Neural-network predictions for known or invented materials (not calculations):

RuCa/a-HfO2 interface, interfacial oxygen 2 nm⁻² by ML-r2SCAN meta-GGA (remark: a learned potential made the glass; this method failed a lab check) => effective work function (EWF) 3.4 eV
crystalline PtC on amorphous HfO2 by ML-r2SCAN meta-GGA (remark: a learned potential made the glass; this method failed a lab check) => effective work function (EWF) 4.7 eV
FeIr/a-HfO2 interface by ML-r2SCAN meta-GGA (remark: a learned potential made the glass; this method failed a lab check) => effective work function (EWF) 4.5 eV
PtHf/a-HfO2 interface by ML-r2SCAN meta-GGA (remark: a learned potential made the glass; this method failed a lab check) => effective work function (EWF) 3.6 eV